All values below are estimates from a machine-learned model of what the named method would give, not calculations or measurements. Some random noise has been added.

In the case of a complex of one vacancy and one As and three Mg on adjoining lattice sites in Si (Fd-3m), the total binding energy (energy released on assembling the neutral cluster from isolated neutral defects) from ML-predicted HSE06 is 6.4 eV.
For an interstitial F atom at the junction of HfGe (FeB type) and Si(001) (remark: an idealized interface), we find the ML-predicted r2SCAN segregation energy (energy change on moving the dopant from inside the semiconductor to its most stable interface site) to be -2.57 eV.
Using ML-predicted HSE06, we find that the defect-defect binding energy for Bi substituting for Ge directly beside a single W atom replacing Ge in Ge (remark: all defects neutral) is 1.2 eV.
We consider the SiV complex in Ge after capturing Au at an interstitial site (remark: all defects neutral), for which the ML-predicted HSE06 stepwise interstitial binding energy is about 4.9 eV.
Within the ML-predicted HSE06 approximation, the pair binding energy (energy of the isolated neutral defects minus that of the neutral pair) for Cl on the Te sublattice and a vacancy left by a missing Zn atom on neighbouring sites in zinc-blende ZnTe takes the value 2.4 eV.
